Machine-learning estimates, not calculations

Calculations on Pnma HfSi(110) on Cmcm DyCl3(021) with ML-predicted r2SCAN+rVV10 (remark: this method failed a lab check: work of separation) yield a W_sep of 0.74 J/m².
With ML-predicted r2SCAN+rVV10, we obtain for an In(110)/ScS(100) stack a W_sep of 0.83 J/m².
With ML-predicted r2SCAN+rVV10, we obtain for P6/mmm LaGa2(10-11) on I4/mmm WSi2(101) a W_sep of 2.2 J/m².
Calculations on a TaRu(101)/Co₂AlSi₂(011̄1) stack with ML-predicted r2SCAN+rVV10 yield a W_sep of 3.83 J/m².
Calculations on a HfRu(110)/Nb(100) stack with ML-predicted r2SCAN+rVV10 yield a W_sep of 4.08 J/m².
Calculations on a LaRu₂(111)/PbI₂(0001) [4H polytype] stack with ML-predicted r2SCAN+rVV10 (remark: this method failed a lab check: work of separation) yield a W_sep of 1.06 J/m².
Calculations on a TiSi₂(010) [Fddd]/BaNbO₃(100) stack with ML-predicted r2SCAN+rVV10 yield a W_sep of 1.94 J/m².
With ML-predicted r2SCAN+rVV10, we obtain for a Mo₃Ga(111)/NbSe₂(0001) stack a W_sep of 2.53 J/m².
With ML-predicted r2SCAN+rVV10, we obtain for Pm-3m TbZn(110) on Fm-3m Pb(100) a W_sep of 1.6 J/m².
Calculations on a CuAl(001)/MnPt(001) stack with ML-predicted r2SCAN+rVV10 yield a W_sep of 3.67 J/m².
Calculations on the NiAl(110)/thortveitite-structured Sc₂Si₂O₇(110) interface with ML-predicted r2SCAN+rVV10 (remark: this method failed a lab check: a work of adhesion's change between two substrates) yield a W_sep of 0.78 J/m².
Calculations on a HfMo₂(111)/SnS₂(0001) stack with ML-predicted r2SCAN+rVV10 (remark: this method failed a lab check: work of separation) yield a W_sep of 3.66 J/m².
With ML-predicted r2SCAN+rVV10, we obtain for a MoP(101̄1)/ZrAl₃(101) stack a W_sep of 3.15 J/m².
With ML-predicted r2SCAN+rVV10, we obtain for P21/c ZrO2(11-1) on Fm-3m BaSe(100) a W_sep of 0.57 J/m².
With ML-predicted r2SCAN+rVV10, we obtain for a Cu₂ZnSnS₄(001)/Cu₃VS₄(100) stack a W_sep of 1.39 J/m².
Calculations on a FeNi(100)/ZrN(100) stack with ML-predicted r2SCAN+rVV10 yield a W_sep of 2.53 J/m².
Calculations on Fm-3m ScS(100) on Fm-3m LaS(100) with ML-predicted r2SCAN+rVV10 yield a W_sep of 0.66 J/m².
Calculations on a MgWO₄(110)/Cu₂ZnGeS₄(103) stack with ML-predicted r2SCAN+rVV10 yield a W_sep of 0.54 J/m².
Calculations on W(110) on ZrSi2(001) (C49 structure) with ML-predicted r2SCAN+rVV10 (remark: this method has passed no lab check, and failed one on pairs that react) yield a W_sep of 4.13 J/m².
With ML-predicted r2SCAN+rVV10, we obtain for an IrF₃(101̄4)/ferroelectric orthorhombic HfO₂(110) stack a W_sep of 3.15 J/m².
With ML-predicted r2SCAN+rVV10, we obtain for Cmcm ScSi(010) on Cmcm ZrGe2(021) a W_sep of 2.02 J/m².
Calculations on a hexagonal Co(0001)/LuRh₂(111) stack with ML-predicted r2SCAN+rVV10 yield a W_sep of 3.65 J/m².
With ML-predicted r2SCAN+rVV10, we obtain for a TiSi₂(001) [Fddd]/Na(110) stack a W_sep of 0.95 J/m².
With ML-predicted r2SCAN+rVV10, we obtain for P-6m2 MoP(10-10) on P4/mmm Sr2Nb5O9(001) a W_sep of 1.67 J/m².